Machine-learning estimates, not calculations

The Nb_Hf-Li_i complex in baddeleyite-type HfO2 was studied in surrogate HSE06, where its binding energy (positive if they attract) (Fermi level at mid-gap) equals -0.09 eV.